We used a machine-learned model to estimate what the named method would give for every value below; these are not calculations or measurements. Some random noise has been added.

Here the interstitial binding energy (relative to the existing neutral cluster and a distant neutral interstitial, positive if bound) for an interstitial vanadium atom bound to a vacancy whose nearest neighbours include three Se in diamond-cubic germanium (Fd3̄m) is given by estimated DFT-HSE06 as 2.0 eV.
For an interstitial gold atom trapped by the dopant-decorated vacancy N3V in Si-I, the sequential binding energy (energy with which the preformed neutral cluster holds one further neutral interstitial) at the estimated DFT-HSE06 level of theory is 3.8 eV.
Note that the estimated DFT-HSE06 binding energy (positive if they attract) (between neutral defects) for an interstitial Cr atom paired with an interstitial Nb atom in diamond cubic Si is 1.11 eV.
The entry for interstitial O next to interstitial W in diamond-cubic Ge (Fd-3m) records the estimated DFT-HSE06 complex binding energy (> 0 is attractive) for neutral defects as 0.8 eV.
For a system consisting of the Cl interstitial next to the Ru interstitial (Cl(i)–Ru(i)) in diamond cubic Si (Fd-3m), the estimated DFT-HSE06 binding energy Eb for neutral defects (energy released on pairing) is about 0.7 eV.
In estimated DFT-HSE06, the binding energy for neutral defects (positive = bound) associated with interstitial Cu next to interstitial Hf in diamond cubic Si (Fd-3m) is 1.1 eV.
If you need the cumulative binding energy for a vacancy decorated with two Sn and one Bi on adjacent substitutional sites in Si (remark: all defects neutral), estimated DFT-HSE06 gives 3.56 eV.
